Machine-learning estimates, not calculations

When a film of IrGe (001) on InGa3N4 (010) [wurtzite (11-20)] is calculated with ML-predicted r2SCAN+rVV10 (remark: this method failed a lab check: work of separation), the work of separation per unit area is 2.42 J/m2.
When a film of Be (10-11) on Nd2O2Te (103) is calculated with ML-predicted r2SCAN+rVV10 (remark: this method failed a lab check: work of separation), the work of separation per unit area is 1.28 J/m2.
We ran ML-predicted r2SCAN+rVV10 on a film of YbSi2 (10-11) on CuGaSe2 (110) (remark: this method failed a lab check: work of separation) and found that its work of separation per unit area is 1.21 J/m2.
We ran ML-predicted r2SCAN+rVV10 on a film of V3S (110) on Na4OI2 (001) (remark: this method failed a lab check: work of separation) and found that its work of separation per unit area is 0.42 J/m2.
We ran ML-predicted r2SCAN+rVV10 on Al (001) bonded to Ta3N5 (011) (remark: this method failed its lab check) and found that its interface separation energy is 1.39 J/m2.
When Cmcm Y3Ge4(001) on C2/c Cu6Sn5(110) is calculated with ML-predicted r2SCAN+rVV10, the work of separation per unit area is 1.86 J/m2.
We ran ML-predicted r2SCAN+rVV10 on RuAl (110) bonded to Sc-ended ScB2 (0001) (remark: this method has passed no lab check, and failed one on pairs that react) and found that its interface separation energy is 3.94 J/m2.
When a film of Ho (0001) on Ti2AlC (0001) is calculated with ML-predicted r2SCAN+rVV10, the work of separation per unit area is 3.15 J/m2.
When Pm-3m PrCd(111) on Fm-3m SrF2(111) is calculated with ML-predicted r2SCAN+rVV10 (remark: this method failed a lab check: work of separation), the work of separation per unit area is 0.52 J/m2.
When a film of BaMoO3 (100) on OsAs2 (010) is calculated with ML-predicted r2SCAN+rVV10 (remark: this method failed a lab check: work of separation), the work of separation per unit area is 1.26 J/m2.
When a film of TaS2 (0001) on MgRh2O4 (111) is calculated with ML-predicted r2SCAN+rVV10 (remark: this method failed a lab check: work of separation), the work of separation per unit area is 1.52 J/m2.
When a film of Ag (111) on BaZrN2 (001) is calculated with ML-predicted r2SCAN+rVV10 (remark: this method failed a lab check: work of separation), the work of separation per unit area is 0.85 J/m2.
When a film of BaO2 (110) on tetragonal GeO2 (100) is calculated with ML-predicted r2SCAN+rVV10, the work of separation per unit area is 0.59 J/m2.
We ran ML-predicted r2SCAN+rVV10 on a film of Ag2SiS3 (10-1) on ThO2 (111) and found that its work of separation per unit area is 0.48 J/m2.
When a film of Ni3Sn4 (100) on BaTe (100) is calculated with ML-predicted r2SCAN+rVV10 (remark: this method failed a lab check: work of separation), the work of separation per unit area is 1.12 J/m2.
When Ta (110) bonded to O-ended PtCoO2 (0001) is calculated with ML-predicted r2SCAN+rVV10 (remark: this method has passed no lab check, and failed one on pairs that react), the interface separation energy is 5.25 J/m2.